hexagonal LaSeF (10-10)/brownmillerite-type Ca2Al2O5 (010) interface by ML-r2SCAN+rVV10 with HSE06 band edges -> Ev(LaSeF) - Ev(Ca2Al2O5) 1.48 eV
rhombohedral ScMgO2 (No. 160) by ML-DFT-r2SCAN -> estimated bandgap 0.00 eV
tetragonal Si5Ge5Bi2Te8 (No. 99) by ML-r2SCAN+rVV10 -> compression modulus 37.9 GPa
amorphous Zr0.57Mg0.27B0.11Sr0.05O0.917N0.472 by ML-r2SCAN+rVV10 (remark: a learned potential made the glass) -> formation energy E_f -2.66 eV per atom
amorphous Y51Ni49 oxynitride with 50% N by ML-DFT-r2SCAN (remark: a learned potential made the glass) -> static relative permittivity 18.4
P63/mmc Hf(0001) on R-3m RbLuSe2(0001) by ML-r2SCAN+rVV10 with HSE06 band edges (remark: this method failed a lab check) -> electron barrier height 2.75 eV
triclinic CaSb2F12 (No. 2) by ML-r2SCAN+rVV10 -> formation energy from the elements -2.91 eV per atom
monolayer MoSi2N4 on Pt3Sn(111) by ML-r2SCAN+rVV10 -> unrelaxed W_sep 0.47 J/m2
cubic ordered Mg0.25Zn0.75Se (No. 215), (100) slab, from the bulk band edges by ML-DFT-r2SCAN -> valence band maximum below the vacuum level 5.84 eV
trigonal AsPIr3Pb2W6 (No. 156), (11-20) slab by ML-r2SCAN+rVV10 -> surface formation energy 2.11 J/m2
tetragonal Ni3Si (No. 115) by ML-DFT-r2SCAN -> average linear thermal expansivity at T = 300 K 11.1 ppm/K
crystalline ZrAlN2 on a-Al2O3, with 4.5 interfacial O atoms per nm² by ML-DFT-r2SCAN (remark: a learned potential made the glass; this method failed a lab check) -> WF_eff 3.78 eV
orthorhombic MnMg3O4 (No. 65), (201) slab by ML-DFT-r2SCAN -> valence band maximum below the vacuum level 3.44 eV
tetragonal CaMoO4 (112)/skutterudite CoSb3 (110) stack by ML-r2SCAN+rVV10 (remark: this method failed a lab check) -> ideal work of separation (W_sep) 0.66 J/m2
trigonal RuLiRbF6 (No. 149) by ML-DFT-HSE06 -> estimated bandgap 2.49 eV
amorphous 60.4HfO2–35.4SiO2–4.2La2O3 (mol%) by ML-r2SCAN+rVV10 (remark: a learned potential made the glass) -> modulus of elasticity 106 GPa
Sr8Pd5Pt (I-4) by ML-DFT-r2SCAN -> estimated bandgap 0.00 eV
rhombohedral CoNaF3 (No. 167) by ML-DFT-HSE06 -> high-frequency dielectric constant 2.17
trigonal Sn23Fe6Y7 (No. 164) by ML-DFT-r2SCAN -> compression modulus 68 GPa
In0.4375Ga0.5625As/In0.5625Al0.4375P on GaAs(001) by ML-HSE06 + SOC (remark: this method failed a lab check) -> Ec(In0.5625Al0.4375P) - Ec(In0.4375Ga0.5625As) 0.55 eV
ScIn3 on Ge(110) by ML-DFT-r2SCAN -> interfacial energy γ 0.47 J/m2
amorphous 67La2O3–33Sc2O3 (mol%) by ML-r2SCAN+rVV10 (remark: a learned potential made the glass) -> formation energy E_f -3.72 eV per atom
monolayer SnS2 on Mg(0001) by ML-r2SCAN+rVV10 with HSE06 band edges (remark: this method failed a lab check) -> electron barrier height 0.50 eV
hexagonal Co3MnNdB (No. 191) by ML-DFT-r2SCAN (remark: 4f levels left out) -> estimated bandgap 0.00 eV